| formula | space group | theory | phonon-limited resistivity at 300 K [μΩ cm] |
|---|---|---|---|
| Li4Ti3Ni2N6 | P-31m | ML-r2SCAN | 65 |
| YAl$_2$Si$_2$ | P-3m1 | ML-r2SCAN | 15 |